Learned estimates of DFT results for real and hypothetical materials.

With ML-r²SCAN+rVV10, we obtain for the (100) surface of Sr4MnP4 in P42/nmc a surface energy σ of 0.7 J m⁻².